Machine-learning estimates, not calculations

- Y5Ge3(10-10) on LuNiSb(110): estimated r²SCAN+rVV10 (remark: this method failed a lab check: work of separation) work of separation 2.17 J/m²
- Ca(111) on Ni3Ge(111): estimated r²SCAN+rVV10 work of separation 2.57 J/m²